Surrogate-model predictions

Formula	Method	Remark	Work of separation [J/m²]
P-62m Pd2Ge(11-21) on P63/mmc LiNbO2(0001)	estimated r2SCAN+rVV10	this method failed a lab check: work of separation	1.1
Fddd Ag2SeO4 (011) on a P31c Ge3N4 (10-10) substrate	estimated r2SCAN+rVV10	-	1.7
I4/mcm Fe2B (001) on an I41md TaP (001) substrate	estimated r2SCAN+rVV10	-	4.8
Pm-3m NiAl(110) on I-42d CuAlSe2(103)	estimated r2SCAN+rVV10	this method failed a lab check: work of separation	1.2
Pm-3m CuAu3 (110) on a Cmcm Sr2Ta2O7 (010) substrate	estimated r2SCAN+rVV10	this method failed a lab check: work of separation	1
C2/m TaAs2(20-1) on P41212 Ti5Si4(001)	estimated r2SCAN+rVV10	-	2.7
Fm-3m LaSb (100) on a Fm-3m ThSe (100) substrate	estimated r2SCAN+rVV10	-	0.8
Im-3m Fe (100) on a F-43m CdSe (100) substrate	estimated r2SCAN+rVV10	this method failed a lab check: work of separation	1.6
interface between Sb (0001) and SiO2 (110) (rutile type)	estimated r2SCAN+rVV10	this method failed a lab check: a work of adhesion's change between two substrates	0.3
P-6m2 WN (10-10) on a P-3m1 CaCd2Sb2 (0001) substrate	estimated r2SCAN+rVV10	this method failed a lab check: work of separation	0.6
P41212 SiO2 (101) on a Fd-3m C (111) substrate	estimated r2SCAN+rVV10	-	2.5
Fm-3m Ni (111) on a P4/nmm ZrS (001) substrate	estimated r2SCAN+rVV10	-	2